A fitted model's guesses for materials that may not exist.

We ran ML-r²SCAN on orthorhombic Cu2O3Sr [Cmmm, no. 65] and found that its energy of zero-point lattice vibrations is 53.5 meV atom⁻¹.